Predictions of a model fitted to DFT for real and hypothetical materials (not simulated directly).

Task: estimate the ML-r²SCAN result for Mg2Pb5 (I4/mmm, #139).
Answer: calculated density 9.09 g/cc

Task: estimate the ML-revTPSS result for HfPtSn (Pnma).
Answer: calculated density 14.1 g/cc